Surrogate-model predictions for real and hypothetical materials (not calculations)

Task: estimate the ML-r²SCAN result for YAl3Si6Sb3N9 (Cm) (at a temperature of 300 K).
Answer: heat-capacity-weighted phonon–phonon linewidth in per cent of frequency 0.69

Q: What does ML-r²SCAN give for Ho3TeO2F3 (I4/m) (at a temperature of 300 K)?
A: The heat-capacity-weighted phonon–phonon linewidth in per cent of frequency is 2.60.

Task: estimate the ML-r²SCAN+rVV10 result for CsYZnTe3 (Cmcm) (at a temperature of 300 K).
Answer: heat-capacity-weighted phonon–phonon linewidth in per cent of frequency 2.10

Task: estimate the ML-r²SCAN result for In2SiTeO7 (C2/c) (at 300 K).
Answer: heat-capacity-weighted phonon–phonon linewidth in per cent of frequency 2.40

Task: estimate the ML-r²SCAN result for Ra4Sr4LaYO14 (P6_3mc) (at a temperature of 300 K).
Answer: heat-capacity-weighted phonon–phonon linewidth in per cent of frequency 6.49

Q: What does ML-r²SCAN+rVV10 give for Sr2SnSe4 (Ama2) (at a temperature of 300 K)?
A: The heat-capacity-weighted phonon–phonon linewidth in per cent of frequency is 4.18.

Q: What does ML-r²SCAN give for NaNd2RuO6 (P21/c) (at 300 K)?
A: The heat-capacity-weighted phonon–phonon linewidth in per cent of frequency is 2.66.

Q: What does ML-r²SCAN+rVV10 give for BaSrAuBi (F-43m) (at a temperature of 300 K)?
A: The heat-capacity-weighted phonon–phonon linewidth in per cent of frequency is 5.94.

Q: What does ML-r²SCAN give for Sr6(LuP4O16)(PO4) (P-3c1) (at a temperature of 300 K)?
A: The heat-capacity-weighted phonon–phonon linewidth in per cent of frequency is 4.99.

Q: What does ML-r²SCAN give for Ag2Sc2PbS6 (P-31m) (at a temperature of 300 K)?
A: The heat-capacity-weighted phonon–phonon linewidth in per cent of frequency is 7.43.

Task: estimate the ML-r²SCAN result for SbH22C22N7 (P-1) (at 300 K).
Answer: heat-capacity-weighted phonon–phonon linewidth in per cent of frequency 5.13

Q: What does ML-r²SCAN+rVV10 give for SrPb3Br8 (R-3m) (at 300 K)?
A: The heat-capacity-weighted phonon–phonon linewidth in per cent of frequency is 6.10.

Q: What does ML-r²SCAN give for CuGaO(AsO4) (P2_1/c) (at a temperature of 300 K)?
A: The heat-capacity-weighted phonon–phonon linewidth in per cent of frequency is 1.72.

Q: What does ML-r²SCAN give for Cd2BeO3 (Cmc2_1) (at a temperature of 300 K)?
A: The heat-capacity-weighted phonon–phonon linewidth in per cent of frequency is 2.18.

Task: estimate the ML-r²SCAN+rVV10 result for In2TeS2 (Immm) (at a temperature of 300 K).
Answer: heat-capacity-weighted phonon–phonon linewidth in per cent of frequency 4.27

Task: estimate the ML-r²SCAN+U result for MgMnTi2O6 (R3) (at a temperature of 300 K).
Answer: heat-capacity-weighted phonon–phonon linewidth in per cent of frequency 2.04

Q: What does ML-r²SCAN give for beryllium carbonate (R-3c) (at a temperature of 300 K)?
A: The heat-capacity-weighted phonon–phonon linewidth in per cent of frequency is 0.92.

Task: estimate the ML-r²SCAN+rVV10 result for K8HfSb4 (Fd-3m) (at a temperature of 300 K).
Answer: heat-capacity-weighted phonon–phonon linewidth in per cent of frequency 2.99

Task: estimate the ML-r²SCAN result for La2SnO5 (P2_1/c) (at a temperature of 300 K).
Answer: heat-capacity-weighted phonon–phonon linewidth in per cent of frequency 3.44

Task: estimate the ML-r²SCAN result for NaNiF3 (P63/mmc) (at 300 K).
Answer: heat-capacity-weighted phonon–phonon linewidth in per cent of frequency 6.43

Q: What does ML-r²SCAN give for C9H8N2S5 (P-1) (at a temperature of 300 K)?
A: The heat-capacity-weighted phonon–phonon linewidth in per cent of frequency is 4.88.

Q: What does ML-r²SCAN+rVV10 give for Sr2Mg2SbAsO (I4mm) (at a temperature of 300 K)?
A: The heat-capacity-weighted phonon–phonon linewidth in per cent of frequency is 1.84.

Q: What does ML-r²SCAN give for Na3Sr2TaN4 (Pnnm) (at a temperature of 300 K)?
A: The heat-capacity-weighted phonon–phonon linewidth in per cent of frequency is 3.11.

Q: What does ML-r²SCAN+U give for Mn3O2(SO4) (R3) (at 300 K)?
A: The heat-capacity-weighted phonon–phonon linewidth in per cent of frequency is 3.70.